These notes report only estimates from a machine-learned model of what the named methods would give, not calculations or measurements. Some random noise has been added.

Q: What is the surrogate HSE06 pair binding energy (energy of the isolated neutral defects minus that of the neutral pair) for hexagonal La2O3 containing the Al_i defect and the B interstitial as nearest neighbours? A: about 1.4 eV.
Within the surrogate HSE06 approximation, the defect-pair binding energy (all species neutral, positive for attraction) for Pt occupying one Si site with Sc at an interstitial site as its nearest neighbour in Si takes the value 1.81 eV.
For the alpha-FeSi2 (tetragonal)/Ge(001) heterointerface hosting interstitial F (remark: an idealized interface), surrogate r2SCAN gives the bulk-to-interface transfer energy (dopant energy at the best interface site minus that in the semiconductor) as -1.2 eV.
The predicted film-substrate work of separation (including relaxation, with the impurity remaining on the surface where it is more stable) for the CuZn(110)/N-ended TaN(0001) (tungsten carbide structure) stack with B at an areal density of 12.8 nm^-2 between the layers (remark: this method has passed no lab check, and failed one on pairs that react), using surrogate r2SCAN+rVV10, is 2.4 J/m².
The surrogate r2SCAN segregation energy (final minus initial energy as the dopant leaves the semiconductor interior for the best interface site) for the Li_i defect in the interfacial region of Er3Si5 (AlB2 type with ordered vacancies)/Ge(110) (remark: an idealized interface) is about -1.7 eV.
